cubic IrAl2Si (F-43m) by ML-r²SCAN => rms electron group velocity at EF 8.4 ×10⁵ m/s
monoclinic Nb2Ca6SeS3 (C2/m) by ML-r2SCAN+rVV10 => rms electron group velocity at EF 2.69 ×10⁵ m/s